Rough figures, taken from calculations and perturbed at random.

For indium on the zinc site neighboring a vacant selenium site in sphalerite ZnSe, approximate HSE06 gives the E(1+/1-) - E_VBM as about 2.05 eV.
Approximate PBE0 predicts the Eb (N_O^{3+} + Sr_Hf^{2-} → (N_O-Sr_Hf)^{1+}, positive = bound) for N on O's site next to Sr on Hf's site in HfO2 (Pca21) to be 1.91 eV.
Evaluating the bulk-to-interface segregation energy ΔE_seg (In0.5Ga0.5P bulk reference) for Fe substituting for Al, Ga or In at the In0.5Al0.5P/In0.5Ga0.5P(001) interface (1.55 x 10^14 cm^-2) with approximate r²SCAN gives 0.08 eV.
According to approximate HSE06, the migration energy (Em) for three-dimensional transport for migration of the carbon interstitial in zinc-blende GaP (+2 charge state) equals 1.30 eV.
As for O on N's site next to Zr on Al's site in wurtzite AlN (P63mc), the E_CBM - E(1-/2-) with approximate HSE06 comes out at about 0.34 eV.
The approximate HSE06 functional places the metastable E(0/1-) - E_VBM for interstitial H in Si2N2O (Cmc21) at about 2.77 eV.
Method: approximate r²SCAN; property: Eb (Ga_Ge^{1-} + Si_Ge^{0} → (Ga_Ge-Si_Ge)^{1-}, positive = bound); structure: substitutional gallium neighboring substitutional silicon in diamond-cubic Ge (Fd-3m, No. 227); value: 0.2 eV.
Entry for B migration by the interstitial mechanism in AlAs (F-43m, zinc-blende, charge +1): approximate r²SCAN migration energy (Em) for three-dimensional transport = about 0.60 eV.
For reference, the approximate r²SCAN most negative segregation energy for magnesium in gold at 900 K is about -0.3 eV.
Estimated Em in the (0 0 1) plane for migration of the gallium interstitial in wurtzite AlN (+1 charge state) (approximate r²SCAN): 0.28 eV.
Next is Va_Si-mediated Ge_Si diffusion in 3C-SiC (neutral, unpaired electrons: 2), where approximate r²SCAN puts the highest saddle-point energy for solute jumps at 4.8 eV.
Checked the approximate HSE06 + spin-orbit coupling valence band offset (In0.6875Al0.3125As0.1875P0.8125 relative to In0.125Al0.875As0.8125P0.1875) for the junction between In0.6875Al0.3125As0.1875P0.8125 and In0.125Al0.875As0.8125P0.1875 on a (001) GaAs substrate and got about -0.17 eV.
In this work, the metastable E(3-/4-) - E_VBM for Ge on Si's site next to Mg on Si's site in beta-Si3N4 (P63/m) (remark: Ge_Si–Mg_Si(-4) has rearranged away from the named sites; some electrons of Ge_Si–Mg_Si(-4) may be the host's own; Ge_Si–Mg_Si(-4) may not be converged) at the approximate HSE06 level is 4.66 eV.
Q: What is the approximate r²SCAN most negative segregation energy for Rh in hcp Co at 600 K? A: -0.4 eV.
[approximate r²SCAN] The upper limit of the migration energy within the (2 0 -1) plane for Be migration by the interstitial mechanism in Al2O3 (C2/m, θ-phase, charge +2) is about 1.26 eV.
The approximate r²SCAN+rVV10 with HSE06 band edges functional places the valence band offset (SbI3 relative to CF) for CF on SbI3 (remark: this method failed a lab check: barrier for holes) at 2.71 eV.
